The numbers that follow are not calculations or measurements: all are machine-learned estimates of what the specified method would give. Some random noise has been added.

Using surrogate HSE06, we find that the neutral-interstitial binding energy for an extra Al atom between lattice sites added to the SeV complex in Si is 5.12 eV.
[surrogate HSE06] The binding energy (separated minus paired, all defects neutral) for a pair of adjacent defects in zinc-blende ZnTe comprising As occupying one Te site and Nb at a site normally held by Zn is 2.36 eV.
Density functional theory with surrogate r2SCAN puts the segregation energy for C on a host lattice site at the Mg/Si(001) interface (remark: an idealized interface) at -0.5 eV.
The short answer is that the surrogate HSE06 binding energy (cost of moving the two defects far apart, all species neutral) for interstitial O in the first coordination shell of the Mn-on-Cu substitution in cuprite Cu2O is 2.8 eV.
Surrogate r2SCAN predicts the interfacial segregation energy for one Sn atom in place of a host Si atom placed at the ReSi-on-Si(111) interface (remark: an idealized interface) to be -0.37 eV.
For a single Ti atom replacing Te adjacent to the Ge_Te substitutional defect in monolayer MoTe2, the defect-pair binding energy (all species neutral, positive for attraction) expected from surrogate HSE06 is 0.9 eV.
The surrogate r2SCAN+rVV10 prediction for the work of separation after relaxation of W(110) bonded to B-ended HfB2(0001) (aluminium diboride structure) with O at a dose of 1.3e15 cm^-2 in between (remark: this method has passed no lab check, and failed one on pairs that react) is 0.67 J/m2.
The predicted cumulative binding energy for a vacant site bordered by one N and three B in substitutional positions in Ge (remark: all defects neutral), using surrogate HSE06, is 2.0 eV.
If surrogate HSE06 is used for the nearest-neighbour pair of interstitial Ni and the Zn interstitial in SiGe, ordered as zinc blende (the real alloy is random), the resulting defect binding energy (pair and separate parts all uncharged, positive means bound) is 0.89 eV.
Density functional theory with surrogate HSE06 puts the defect binding energy (pair and separate parts all uncharged, positive means bound) for Pt at an interstitial site and the Zn interstitial side by side in SnO at 1.5 eV.
The defect-pair binding energy (all species neutral, positive for attraction) obtained with surrogate HSE06 for the Zn_Si substitutional defect directly beside a substitutional Zr atom in Si (Fd-3m) is 1.41 eV.
Going by surrogate r2SCAN, the relaxed adhesion energy (work per area to split the interface, minimized over which surface keeps the impurity) for the Nb(110)/LiF(110) (rock salt structure) boundary decorated with O impurities at 7.5e14 cm⁻² (remark: not checked against measurements) should be about 0.60 J/m².
For C at a site normally held by Si located at the SiGe(110)/RuO2 boundary (remark: an idealized interface), we find the surrogate r2SCAN interface segregation energy (lowest-energy interface site minus semiconductor bulk site) to be -1.1 eV.
Entry for an overlayer of La(111) on Hf-ended aluminium diboride-type HfB2(0001) with 9.2 Si atoms per square nanometre at the buried interface (remark: this method has passed no lab check, and failed one on pairs that react): surrogate r2SCAN+rVV10 relaxed adhesion energy (work per area to split the interface, minimized over which surface keeps the impurity) = about 3.33 J/m2.
We consider an extra vanadium atom between lattice sites sitting between the VCoSi film and the Si(111) surface (remark: an idealized interface), for which the surrogate r2SCAN segregation energy is about -2.2 eV.
We report the surrogate HSE06 neutral-pair binding energy (positive when the pair is more stable than its separate neutral parts) for a defect pair in germanium with substitutional C on the Ge site next to the Cl interstitial as 0.4 eV.
For reference, the surrogate HSE06 pair dissociation energy (energy needed to split the neutral pair into isolated neutral defects) for one Sr atom in place of a host Cu atom next to the V_O defect in cuprite Cu2O is 0.6 eV.
Surrogate r2SCAN predicts the interfacial work of separation for Ca(001) on WC-ended W2C(110) (ζ-Fe2N structure) with 2.5e14 atoms/cm² of Zr trapped beneath the film (remark: not checked against measurements) to be 2.2 J/m2.
